Predictions of a model fitted to DFT for known or invented materials (not first-principles results).

[ML-r2SCAN] TlCs7H4O4F4 (Pnma, orthorhombic), evaluated at temperature T = 300 K: lattice thermal conductivity = 0.5 W/(m K)
[ML-r²SCAN+rVV10] CuCsSeS3 (P213, cubic), evaluated at temperature T = 300 K: lattice thermal conductivity = 0.4 W/(m K)
[ML-r²SCAN+rVV10] TlScS2 (P63/mmc), at 300 K: lattice thermal conductivity = 2.2 W/(m K)
[ML-r2SCAN] Sn3BrO2F (P21/m), at 300 K: lattice thermal conductivity = 1.2 W/(m K)
[ML-r2SCAN] MnO2 (Fmm2), at 300 K: lattice thermal conductivity = 56 W/(m K)
[ML-r2SCAN] MgTlF6 (R-3, rhombohedral), evaluated at temperature T = 300 K: lattice thermal conductivity = 3.1 W/(m K)
[ML-r²SCAN+rVV10] scandium phosphide (F-43m, cubic), evaluated at temperature T = 300 K: lattice thermal conductivity = 20 W/(m K)
[ML-r2SCAN] Th3SnO8 (P-43m), at 300 K: lattice thermal conductivity = 6 W/(m K)
[ML-r²SCAN+U] Cs2PuO4 (I4/mmm), at 300 K: lattice thermal conductivity = 3.3 W/(m K)
[ML-r²SCAN+U] TcH8As4O16 (P-1, triclinic), evaluated at temperature T = 300 K: lattice thermal conductivity = 2.4 W/(m K)
[ML-r²SCAN+rVV10] Hg3LaSe2F4 (I4/m, tetragonal), evaluated at temperature T = 300 K: lattice thermal conductivity = 0.9 W/(m K)
[ML-r2SCAN] Ca5P3O12Br (P63/m, hexagonal), evaluated at temperature T = 300 K: lattice thermal conductivity = 1.3 W/(m K)